Task: estimate the ML-r2SCAN+rVV10 with HSE06 band edges result for the MoSe2 (0001) [P63/mmc]/CuGaS2 (110) [I-42d] interface.
Answer: valence-band edge of MoSe2 above that of CuGaS2 0.60 eV